Estimates, from a fitted model

# ML-estimated band-gap energy [eV]; ML-estimated ΔH_f [eV atom⁻¹]; ML-estimated volume per atom [Å³]; ML-estimated highest phonon frequency [cm⁻¹]
GaAlSb2 = 1.2, -0.25, 28.6, 330
SnIn6Mn3Eu3S17 = 1.8, -1.13, 22.9, 370
Nb3ZnAgO9 = 2.8, -2.43, 11.77, 860
K2.8Rb0.2Ta2AsP11 (Cc) = 1.3, -0.50, 23.4, 520
CsCa2Sb3O10 = 3.8, -2.22, 14.28, 840
Ga2SiPbS6 = 2.8, -0.82, 22.5, 590
InAs0.93P0.07 = 0.44, -0.30, 27.7, 280
PbS0.92O0.08 = 0.57, -0.53, 25.7, 110
K3La0.98Ce0.02P2O8 = 7.6, -2.95, 14.82, 1100
BiCuOP2 = 0.67, -0.52, 17.83, 620
BaPb0.96Sn0.04F6 = 5.0, -2.89, 15.33, 540
K0.96Sn0.04V2O6 = 2.2, -2.34, 15.13, 1000
HgSr2H6 = 2.9, -0.38, 13.78, 1600
NiSbSO = 1.3, -0.78, 16.86, 570
BeSiP2 = 2.0, -0.50, 16.54, 610
Ag2Zr(AuS2)2 (P-1) = 1.7, -0.60, 21.0, 360
Ba4GaAgSe6 = 2.3, -1.71, 29.8, 230
GeBeCu2Se4 = 1.6, -0.46, 20.2, 500
NiGa1.8In0.2S4 (P-3m1) = 1.5, -0.82, 19.58, 450
Sr2Nb2Se3O15 = 3.7, -2.03, 14.63, 980
MgAg2As4O12 = 3.2, -1.46, 12.62, 900
Ba2NiS4 = 0.9, -1.53, 25.0, 420
K0.98Li0.02Cu3S2 = 1.5, -0.60, 18.21, 320
Cu1.33Ag0.67ZnSnSe4 = 1.0, -0.46, 23.9, 240